ML estimates (not simulated directly):

Fe3CrSe2O12 (P-1) was studied in ML-r2SCAN+U, where its incompressibility equals 131 GPa.
Within ML-r2SCAN meta-GGA, the (10-10) surface of Sc3CuO (R-3c) is found to have a workfunction of 3.2 eV.
The (10-14) surface plane of yttrium hafnium nitride (YHfN<sub>2</sub>) (R-3m) was studied in ML-r2SCAN meta-GGA, where its E<sub>surf</sub> equals 1.4 J m-2.
the rhombohedral perovskite-structured LaAlO<sub>3</sub>(10−10)–Ir(001) interface was studied in ML-r2SCAN+rVV10 with HSE06 band edges, where its barrier height Φ<sub>Bn</sub> equals 2.6 eV.
amorphous Zr<sub>0.54</sub>Ta<sub>0.33</sub>Ti<sub>0.13</sub>O<sub>2.165</sub> was studied in ML-r2SCAN+rVV10 (remark: a learned potential made the glass), where its formation energy E<sub>f</sub> equals -3.4 eV atom⁻¹.
Within ML-r2SCAN meta-GGA, the Mg-Hf-Ir-Al compound MgHfIrAl (F-43m) is found to have an incompressibility of 160 GPa.
ErPt<sub>2</sub> deposited on c-BN(110) was studied in ML-r2SCAN with HSE06 band edges (remark: this method failed a lab check; 4f levels left out), where its barrier height Φ<sub>Bn</sub> equals 2.6 eV.
Within ML-r2SCAN meta-GGA, lanthanum beryllium oxide (La<sub>2</sub>BeO<sub>4</sub>) (P-6m2) is found to have a CBM effective mass of 0.8 m_e.
Within ML-r2SCAN meta-GGA, indium nickel oxide (In<sub>4</sub>Ni<sub>3</sub>O<sub>12</sub>) (C2/m) is found to have an incompressibility of 171 GPa.
Within ML-GW (G0W0 from r2SCAN), the Li-Nb-Co-Ga compound LiNbCoGa (F-43m) is found to have a predicted energy gap of 0.8 eV.
magnesium gallium oxide (Mg<sub>3</sub>Ga<sub>2</sub>O<sub>6</sub>) (P-42<sub>1</sub>c) was studied in ML-r2SCAN meta-GGA, where its high-frequency relative permittivity equals 3.2.
(In2O3)0.316(SnO2)0.368(GeO2)0.316 glass was studied in ML-r2SCAN+rVV10 (remark: a learned potential made the glass), where its volumetric mass density equals 6.2 g/cm³.
Ba1 N1 Nb1 O2 (P4/mmm) was studied in ML-HSE06 hybrid DFT, where its formation energy from the elements equals -2.3 eV atom⁻¹.
Within ML-HSE06+SOC, the junction between InAlAs (In content 18.75%) and InGaP (In content 50%), pseudomorphic on GaAs<sub>0.1875</sub>P<sub>0.8125</sub>(001) (remark: this method failed a lab check) is found to have a conduction band lineup (second layer measured from the first layer) of 0.3 eV.
Within ML-r2SCAN meta-GGA, N14 O1 Si5 Y8 (I-42m) is found to have a rigidity modulus of 98 GPa.
Within an ML model of a dielectric-dependent hybrid+SOC, the junction between La<sub>0.5</sub>Y<sub>0.5</sub>InO<sub>3</sub> and LaInO<sub>3</sub>, pseudomorphic on PbHf<sub>0.5</sub>Sn<sub>0.5</sub>O<sub>3</sub>(001) (remark: this method failed a lab check) is found to have a valence band lineup (first layer measured from the second layer) of 0.0 eV.
amorphous As<sub>18</sub>S<sub>56</sub>Si<sub>18</sub>Te<sub>8</sub> was studied in an ML model of a learned potential, where its volumetric mass density equals 2.5 g/cm³.
Ba1 F1 O1 (I4/mmm) was studied in ML-HSE06 hybrid DFT, where its high-frequency relative permittivity equals 2.6.
Within ML-r2SCAN meta-GGA, a neutral Ru vacancy in Y-Ru-Sn compound Y<sub>3</sub>RuSn<sub>3</sub> (C2/m) (Ru-rich regime) is found to have an E<sub>f</sub> of 1.0 eV.
Within ML-r2SCAN meta-GGA, HfSi deposited on GaN(000-1) is found to have an interface energy E<sub>int</sub> of 0.5 J m-2.
Within ML-r2SCAN+rVV10, YCuZn2Te4 (R3m) (temperature: 300) is found to have a Tr(κ<sub>L</sub>)/3 of the isotopically pure material at 300 K (BTE, r2SCAN functional) of 4 W m-1 K-1.
Within ML-r2SCAN meta-GGA, C4 Hf5 N1 (Immm) is found to have a formation energy from the elements of -1.3 eV atom⁻¹.
Sr2PdAg3 (Pmm2) was studied in ML-r2SCAN meta-GGA, where its formation energy from the elements equals -0.3 eV atom⁻¹.
Zr<sub>6</sub>FeAl<sub>2</sub> deposited on 3C-SiC(001) was studied in ML-r2SCAN with HSE06 band edges (remark: this method failed a lab check), where its barrier height Φ<sub>Bn</sub> equals 0.3 eV.